Calculated results with some random noise added

| formula | space group | case | functional | remark | result |
|---|---|---|---|---|---|
| 4H-SiC | - | N substituting for C neighboring a vacant C site | approximate DFT-HSE06 | - | trap level E_t − E_v (0/1+) 1.73 eV |
| baddeleyite-type HfO2 | - | N substituting for O neighboring the H interstitial | approximate DFT-HSE06 | the host may rearrange around N_O–H_i(+6); N_O–H_i(+6) may not be converged; the host may rearrange around N_O–H_i(+5); N_O–H_i(+5) may not be converged | trap level E_t − E_v (5+/6+) 0.27 eV |
| β-Si3N4 | - | B substituting for Si | approximate DFT-HSE06 | - | trap level E_t − E_v (1−/0) 1.11 eV |
| alpha-Al2O3 | R-3c | C substituting for O neighboring Zn substituting for Al | approximate DFT-HSE06 | - | trap level E_t − E_v (1−/1+) 3.25 eV |
| ordered Hf0.5Zr0.5O2 | Pc | La substituting for Zr neighboring Ti substituting for Hf, chemically ordered alloy | approximate DFT-HSE06 | the host may rearrange around La_Zr–Ti_Hf(+1) | trap level E_t − E_v (0/1+) 0.97 eV |
| m-ZrO2 | - | Al substituting for Zr neighboring the H interstitial | approximate DFT-HSE06 | the host may rearrange around Al_Zr–H_i(+2) | trap level E_t − E_v (1+/2+) -0.16 eV |
| beta-Ga2O3 | C2/m | Sn substituting for Ga neighboring Zn substituting for Ga | approximate DFT-HSE06 | - | trap level E_t − E_v (0/1+) 0.2 eV |
| wurtzite GaN | P63mc | F substituting for N neighboring Si substituting for Ga | approximate DFT-HSE06 | - | trap level E_t − E_v (1+/3+) 2.45 eV |
| h-BN | - | Si substituting for B neighboring a vacant N site | approximate DFT-HSE06 | Si_B–v_N(0) has rearranged away from the named sites | trap level E_t − E_v (0/1+) 1.99 eV |
| Si-I | - | lattice vacancy neighboring a lattice vacancy | approximate DFT-HSE06 | at or just beyond a band edge in HSE06 | trap level E_t − E_v (1+/2+) -0.12 eV |